# Machine-learning estimates for known or invented materials (not simulated directly)

ML-r²SCAN + SOC predicts that Li2Y2Tl4HgBr18 (space group R-3, no. 148) has a r2SCAN+SOC band gap of 1.36 eV.

ML-r²SCAN with HSE06 band edges gives beryllium-site aluminum (Al_Be) in antifluorite beryllium carbide (in the growth limit that most favours this defect) (remark: further charges may be stable) an E_f(q = +1, E_F = E_VBM) of 0.84 eV.

ML-DFT-HSE06 gives the (10-11) surface of Y2Se3 (space group R-3m) (from the bulk band edges) an E_vac − E_CBM of 3.62 eV.

ML-r²SCAN+U and HSE06 gives LiMgVO4 (space group P2/c, no. 13) a double refraction of 0.129.

ML-DFT-r2SCAN gives YPt5In2 (space group I4/mmm, no. 139) a width of the photon-energy range with hyperbolic dispersion of 0.000 eV.

ML-r²SCAN+rVV10 gives Sr6Ge2ON (space group Fm-3m, no. 225) an interband ε_2 averaged over 800–2500 nm of 3.1.

ML-r²SCAN+rVV10 predicts that MgSrAg2As2 (space group P-3m1, no. 164) (at a temperature of 300 K) has a median relaxation time τ of the heat carriers of 3.96 ps.

ML-DFT-r2SCAN gives V5Rh4Pd (space group C2/m, no. 12) a crystal density of 9.5 g/cm3.